Machine-learning estimates, not calculations

Crystal; Space group; System; Theory; Remark; Result
h-BN; No. 194; Ga replacing B neighboring Li replacing B; estimated HSE06; shallow levels aren't counted; E_CBM - E(-/0) 3.28 eV
ZnO; -; C replacing O neighboring S replacing O; surrogate HSE06; shallow levels aren't counted; E_CBM - E(+/2+) 1.53 eV
CaF2; Fm-3m; Al on Ca's site next to Al on Ca's site; ML-predicted HSE06; shallow levels aren't counted; E_CBM - E(0/2+) 1.76 eV
GaN; -; Cd replacing Ga neighboring Co at an interstitial site; ML-predicted HSE06; shallow levels aren't counted; E_CBM - E(+/2+) 2.67 eV
ZrHfO4; No. 7; Ta replacing Zr neighboring Ti replacing Hf, ordered alloy phase; surrogate HSE06; shallow levels aren't counted; E_CBM - E(-/0) 0.76 eV
2H-WS2; No. 194; P replacing W neighboring Fe at an interstitial site; ML-estimated HSE06; shallow levels aren't counted; E_CBM - E(0/+) 0.52 eV
alpha-Al2O3; R-3c; La on Al's site next to interstitial Be; ML-HSE06; shallow levels aren't counted; E_CBM - E(2-/-) 0.01 eV
rutile GeO2; -; As replacing Ge neighboring Te replacing O; ML-estimated HSE06; shallow levels aren't counted; E_CBM - E(3+/5+) 3.58 eV